Estimates for ideal, clean interfaces

Task: estimate the estimated r2SCAN+rVV10 result for IrGe(011) [Pnma] deposited on Rh(111) [Fm3̄m].
Answer: work of separation 3.4 J/m²

Q: What does estimated r2SCAN+rVV10 give for P6/mmm HfB2(11-20) on R-3m RbLuSe2(11-20) (remark: this method failed a lab check: work of separation)?
A: The work of separation is 1.22 J/m².

Q: What does estimated r2SCAN+rVV10 give for RbSmS₂(0001) [R3̄m] deposited on InP(110) [F4̄3m]?
A: The work of separation is 0.22 J/m².

Q: What does estimated r2SCAN+rVV10 give for IrO₂(100) [P4₂/mnm] deposited on RuSb₂(110) [Pnnm] (remark: this method failed a lab check: work of separation)?
A: The work of separation is 2.6 J/m².